# A fitted model's guesses

ML-HSE06 run on Rb4ThW4O16 [C2/c], thorium-on-rubidium antisite (remark: further charges may be stable) finished: (+/0) donor level above the valence band = 4.54 eV
ML-r²SCAN+rVV10 with HSE06 band edges run on Bi2OTe2 [P4/nmm], tellurium-on-bismuth antisite (remark: further charges may be stable) finished: (+/0) donor level above the valence band = 0.54 eV
ML-DD-RSH-CAM run on AlV3O9 [C2/c], lithium in an interstitial position (remark: further charges may be stable) finished: (+/0) donor level above the valence band = 3.69 eV
ML-DD-RSH-CAM run on ScGaN2 [Pmn21], nitrogen-on-scandium antisite (remark: further charges may be stable) finished: (+/0) donor level above the valence band = 1.79 eV